Surrogate-model predictions for materials that may not exist (not first-principles results)

Cr3PdN (chromium palladium nitride) [P-4m2], neutral N vacancy, N-rich conditions | ML-r2SCAN | defect formation energy: 2.7 eV
MgSe0.1875Te0.8125/Hg0.3125Mg0.6875Se0.25Te0.75 interface on CdTe(001) | ML-HSE06 + SOC (remark: this method failed a lab check) | E_v(first layer) - E_v(second layer): -0.3 eV
Ta2Si14RuW7 [I4mm] | ML-r2SCAN (remark: without LO-TO splitting) | highest optical phonon frequency at Γ: 453 cm⁻¹
SrBiAlGeO6 [F-43m] | ML-r2SCAN, without spin-orbit coupling, over all directions | electron effective mass: 0.4 m₀
Ra2Zn5F14 [C2/c] | ML-r2SCAN | hole effective mass m_h*: 8 m₀
lutetium oxysulphide (Lu2O2S) [P-3m1] | ML-r2SCAN+rVV10 | isotope-pure κ_ph at T = 300 K, averaged over directions (BTE, r2SCAN): 17 W/mK
yttrium in gold at 500 K | ML-r2SCAN | free energy of grain boundary segregation: -0.5 eV
Re2Ir3Al intermetallic [R-3m] | ML-r2SCAN | modulus of rigidity (G): 185 GPa
ZrSi2 (010)/AlGaAs2 (112) [zincblende (110)] interface | ML-r2SCAN+rVV10 (remark: this method failed a lab check) | interface separation energy: 1.9 J/m²
Ca2Be5SeS6 [R3m] | ML-HSE06 | estimated band gap: 3.0 eV
ordered Ga0.125Al0.875N [Cm], Si substitutional on Ga | ML-r2SCAN with HSE06 band edges (remark: further charges may be stable) | (+/0) thermodynamic transition level above the valence band edge: 5.2 eV
mercury gallium sulfide (HgGa2S4) [I-4], F substitutional on S, in the growth regime where the defect forms most readily | ML-r2SCAN with HSE06 band edges (remark: further charges may be stable) | formation energy (E_F = E_g/2): 0.7 eV
non-crystalline Ge27.9Sc6.5O65.6 | ML-r2SCAN (remark: a learned potential made the glass) | estimated electronic band gap taking tail states into account: 3.6 eV
PbHfO3/KSbO3 interface on YInO3(001) | an ML model of a dielectric-dependent hybrid + SOC (remark: this method failed a lab check) | E_c(second layer) - E_c(first layer): -2.9 eV
Au3Bi intermetallic [P63/mmc] | ML-r2SCAN | E_form: 0.1 eV atom⁻¹
Nb8Al2GaC8 (niobium aluminum gallium carbide) [P-6m2] | ML-r2SCAN | E_form: -0.5 eV atom⁻¹
CaCO3 (10−14) covered by Cu (001) | ML-r2SCAN+rVV10 (remark: this method failed a lab check) | work of interfacial separation per unit area: 0.6 J/m²
C14H14ClNO4 [P21] | ML-r2SCAN+rVV10 | E_form: -0.3 eV atom⁻¹
Cu2CdGeTe2S2 [Fmm2], interstitial H atom, in the growth regime where the defect forms most readily | ML-r2SCAN+rVV10 with HSE06 band edges (remark: further charges may be stable) | formation energy (E_F = E_g/2): 1.6 eV
Ag3RhF6 (silver rhodium fluoride) [R-3c] | ML-r2SCAN+U | hole effective mass m_h*: 8 m₀
K2AuAsTe4 [I-4], (1 0 0) face | ML-r2SCAN | VBM depth below vacuum: 5.0 eV
Rh4Pt intermetallic [Immm] | ML-r2SCAN | modulus of rigidity (G): 150 GPa
Zr3C2Sb2 [R-3m] | ML-r2SCAN | bulk modulus K: 55 GPa
CaMoO4 (101) on top of Si (100) | ML-r2SCAN+rVV10 with HSE06 band edges | E_v(film) - E_v(substrate): -4.0 eV
Pb5Mn5O13 [P4/m], Mn and Pb on each other's sites, charge: 0 | ML-r2SCAN+U | site-exchange energy for two neighboring atoms: 2.2 eV
InSiS3 [C2/m], S vacancy | ML-DD-RSH-CAM (remark: further charges may be stable) | acceptor ionization energy (0/−): 1.8 eV
InAs/In0.375Al0.25Ga0.375As interface on InP(110) | ML-HSE06 + SOC (remark: this method failed a lab check) | E_c(second layer) - E_c(first layer): 0.3 eV
TiCu6Ni3Ge4 (titanium copper nickel germanide) [I212121] | ML-r2SCAN | modulus of rigidity (G): 48 GPa
SrLa2O4 [Pnma], (100) surface, from the bulk band edges | ML-r2SCAN | VBM depth below vacuum: 4.0 eV
YBa3Pd intermetallic [Pnma], (1 0 2) face | ML-r2SCAN | work function φ: 2.4 eV
CuGaTe2 (110) covered by Cd (10-11) | ML-r2SCAN+rVV10 with HSE06 band edges (remark: this method failed a lab check) | Schottky barrier height for electrons: 0.8 eV
CaCuMn2O6 (calcium copper manganese oxide) [C2/m] | ML-r2SCAN+U | electron effective mass: 5 m₀